Estimated by a model fitted to DFT

1. AlB2-type YSi₂(101̄1) on GaGeTe(0001): ML-estimated r²SCAN+rVV10 (remark: this method failed a lab check: work of separation) work of separation 0.31 J/m^2
2. Pnma CaZrO3(001) on Pnma SrHfO3(001): ML-estimated r²SCAN+rVV10 work of separation 3.11 J/m^2
3. SiO₂(101) (α-cristobalite type) with a CuAu(101) overlayer: ML-estimated r²SCAN+rVV10 (remark: this method failed a lab check: a work of adhesion's change between two substrates) work of separation 0.4 J/m^2
4. Pm-3m TiIr3(110) on P63/mmc WB2(0001): ML-estimated r²SCAN+rVV10 work of separation 6.21 J/m^2
5. Al(110) on 1T'-MoTe₂(001): ML-estimated r²SCAN+rVV10 work of separation 0.63 J/m^2
6. Hf₅Ge₃(0001) on YbHg(111): ML-estimated r²SCAN+rVV10 work of separation 2.28 J/m^2
7. FeAl₃Si₂(001) on PtSn(101̄1): ML-estimated r²SCAN+rVV10 work of separation 3.55 J/m^2
8. ZnAl₂Te₄(100) on Cu₂CdSiTe₄(001): ML-estimated r²SCAN+rVV10 work of separation 0.31 J/m^2